Neural-network predictions for known or invented materials (not calculations):

Nb$_{6}$Sc$_{2}$P$_{3}$ (space group No. 62), (001) surface plane | an ML model of the study of adsorption in HSE06 (starting from r2SCAN's structures) | DFT-HSE06 adsorption energy of atomic hydrogen -1.3 eV